Estimates, from a fitted model

Columns: ML-estimated bulk modulus [GPa]; ML-estimated formation enthalpy [eV per atom]; ML-estimated Debye temperature Θ_D [K]
Nb2Sr2Te7 (Pna21, #33) 35.9, -0.94, 170
ReCaCl9 11.7, -1.22, 150
CrFeHO5 47.5, -1.55, 400
Sn2CoDyO7 194, -2.29, 470
Fe5Tb3S12 64, -1.23, 300
SnPbICl3 25.2, -1.00, 140
KRbV2TeO9 42.0, -2.10, 320
Co0.9Fe0.1 (Fm-3m, #225) 176, -0.03, 440
W3Tm6EuRbO20 145, -3.30, 380
Al0.62Fe0.38O2H 134, -2.15, 710
TiNi2 184, -0.37, 440
Cs5IO6 31.6, -1.41, 160
Nd1.55Sr0.45NiO4 140, -2.88, 400
MgCaAsF 59, -2.21, 400
K3ScF6 35.7, -3.58, 340
NdFeAsO0.84F0.16 97, -1.94, 310
barium ozonide 24.4, -0.81, 220
PdBeRb2Cl8 12.5, -1.46, 150
Fe0.95Ni0.05CO3 119, -1.55, 510
SeO 18.6, -0.55, 190
PtMnLa2O6 156, -2.61, 340
NdLi2.2SiGe 59, -0.59, 400
ZnCa2Sb2 43.0, -0.86, 260
Tl2Se3 22.2, -0.23, 130